ZnSnTi₂O₆ (space group C2/c) by ML-r2SCAN → rigidity modulus 22 GPa
BiP₃O₉ (space group C222₁) by ML-r2SCAN → rigidity modulus 32 GPa
ScZrAu4 (space group P4/mmm) by ML-r2SCAN → rigidity modulus 53 GPa
Hf₅Zr₃₅Sb₂₁Pb₃S₈ (space group P4/mmm) by ML-r2SCAN+rVV10 → rigidity modulus 54 GPa
Ba₁₀O(AsO₄)₆ (space group P6̄) by ML-r2SCAN → rigidity modulus 25 GPa
YTi₂InCu₃Si₂ (space group I4/mmm) by ML-r2SCAN+rVV10 → rigidity modulus 74 GPa
Al2Ir3SGe4 (space group P-4m2) by ML-r2SCAN → rigidity modulus 40 GPa
BaMgIn₃ (space group Cmcm) by ML-r2SCAN → rigidity modulus 24 GPa
Zn15Sn8GeO32 (space group C2/m) by ML-r2SCAN → rigidity modulus 56 GPa
SiSnGeAs₅Ru (space group P4mm) by ML-r2SCAN → rigidity modulus 42 GPa
MgCoGe2O6 (space group P-1) by ML-r2SCAN+U → rigidity modulus 63 GPa
Ca3PrAlSnS8 (space group Pc) by ML-r2SCAN → rigidity modulus 23 GPa
RbPrPbSe₃ (space group P3m1) by ML-r2SCAN+rVV10 → rigidity modulus 22 GPa
HfGe (space group P-6m2) by ML-r2SCAN → rigidity modulus 63 GPa
AlNbW4 (space group F-43m) by ML-r2SCAN → rigidity modulus 106 GPa
TaInNi7Pt11 (space group C222) by ML-r2SCAN → rigidity modulus 90 GPa